| formula | space group | system | functional | remark | result |
|---|---|---|---|---|---|
| TiOs on AlN(0001) | - | - | ML-r2SCAN meta-GGA | - | interfacial energy γ 3.01 J m-2 |
| Ni1 Pt1 Si1 | No. 216 | (110) surface | ML-r2SCAN meta-GGA | - | work function φ 5.03 eV |
| Be5Au contact on InGaAs2(001) | - | - | ML-r2SCAN with HSE06 band edges | this method failed a lab check | φ_Bn -0.12 eV |
| Ga1 Ru2 Sn1 | No. 4 | (10-1) surface | ML-r2SCAN+rVV10 | - | work function φ 4.65 eV |
| high-temperature hexagonal BaAl2O4(10-10) with a rhombohedral RbNdS2(0001) overlayer | - | - | ML-r2SCAN+rVV10 with HSE06 band edges | 4f levels left out | band offset VBM(RbNdS2) − VBM(BaAl2O4) 2.37 eV |
| Ir1 Rh2 Si1 | No. 194 | - | ML-r2SCAN meta-GGA | - | K_0 275 GPa |
| Ni1 O4 U1 | No. 63 | (111) surface, from the bulk band edges | ML-HSE06 hybrid DFT | - | E_vac − E_VBM 7.62 eV |
| bismuth orthotantalate (BiTaO4) | No. 14 | V_Ta | ML-r2SCAN with HSE06 band edges | further charges may be stable | (1-/0) charge transition level above the VBM 0.90 eV |